Machine-learning estimates (not simulated directly).

Calculations on tetragonal HgCa₄Se₅ (I4̄) with ML-HSEsol yield a predicted SOC-corrected band gap of 2.58 eV.

With ML-r²SCAN+U, we obtain for cubic Cs₂NaMoCl₆ (Fm3̄m) a predicted SOC-corrected band gap of 3.38 eV.

Calculations on monoclinic Ba₄GeI₄ (C2/m) with ML-DFT-HSE06 yield a predicted SOC-corrected band gap of 0.75 eV.

Calculations on rhombohedral Ba₂MgIrO₆ (R3̄m) with ML-GW (G₀W₀@r²SCAN) yield a predicted SOC-corrected band gap of 1.50 eV.

With ML-DFT-r2SCAN, we obtain for monoclinic Zr₂Pt₆PdZn (C2/m) a predicted SOC-corrected band gap of 0.00 eV.

With ML-r²SCAN+rVV10, we obtain for triclinic Al₃Sn₃Se₂S₄ (P1) a predicted SOC-corrected band gap of 0.12 eV.

With ML-DFT-r2SCAN, we obtain for La5Co6Si8Ir2Os (P-4m2) a predicted SOC-corrected band gap of 0.00 eV.

With ML-DFT-HSE06, we obtain for triclinic lanthanum tantalum oxynitride (P1) a predicted SOC-corrected band gap of 2.09 eV.